Neural-network predictions for materials that may not exist (not calculations)

ML-r2SCAN+U run on Cu2ZnO3 (Pmmn) finished: elastic constant (C66) = 86 GPa
ML-r2SCAN+rVV10 run on CsAg2PBr6 (No. 148) finished: hole density of states mass = 10 m_e
ML-r2SCAN+U run on MnFe2SeO8 (No. 65) finished: vibrational free energy (200 K) = 70 meV/atom
ML-DFT-r2SCAN run on CaPd2F8 (No. 58) finished: highest polar longitudinal frequency = 636 cm-1